# Predictions of a model fitted to DFT for possibly hypothetical materials

Crystal; Space group; Method; Effective mass of electrons along the crystallographic c axis [m0]
CeK₂Br₄Cl₂; #12; ML-r2SCAN+rVV10; 38
Al₂Ag₂GeS₆; #12; ML-r2SCAN+rVV10; 0.89
Rb4Re2O9; C2; ML-r2SCAN meta-GGA; 8.5
Ag2SnBr6; P-31m; ML-r2SCAN+rVV10; 0.41
BaC2O5; Pmmn; ML-r2SCAN+U; 3.4
K₂BaSnBi₂ intermetallic; #26; ML-r2SCAN+rVV10; 0.39
Na₄AgTcH₈ (sodium silver technetium hydride); #65; ML-r2SCAN+U+rVV10; 0.94
Ta7B2Sb7O38; P3; ML-r2SCAN meta-GGA; 0.78
RbKCuF₄ (rubidium potassium copper fluoride); #173; ML-r2SCAN meta-GGA; 11.9
TlCoHfF7; Cmcm; ML-r2SCAN+U; 19.2
TlAs₄O₆P; #191; ML-r2SCAN+rVV10; 1.36
Zr₃TeS₈; #166; ML-r2SCAN+rVV10; 1.72
Ba₃Zr₂SnO₉ (barium zirconium tin oxide); #164; ML-r2SCAN meta-GGA; 0.88
In₂HfO₅ (indium hafnium oxide); #63; ML-r2SCAN meta-GGA; 0.36
Mg₂AlNbO₆ (magnesium aluminum niobium oxide); #2; ML-r2SCAN meta-GGA; 2.16
ZnGa6Hg10S20; I-42d; ML-r2SCAN meta-GGA; 0.134
ZnMgSeO; #160; ML-r2SCAN meta-GGA; 0.224
Ba7Si4As8; Cmce; ML-r2SCAN+rVV10; 0.90
Sr₃GeSe₄; #123; ML-r2SCAN+rVV10; 7.5
CuVH₂P₂O₈; #18; ML-r2SCAN+U; 11.8
KErO₂ (potassium erbium oxide); #166; ML-r2SCAN meta-GGA; 0.77
Ce₃As₂N₂; #12; ML-r2SCAN meta-GGA; 10.3
lithium hexahydroxostannate (Li₂Sn(OH)₆); #162; ML-r2SCAN meta-GGA; 0.51
Ca₂ScGaTe₅ (calcium scandium gallium telluride); #36; ML-r2SCAN+rVV10; 0.46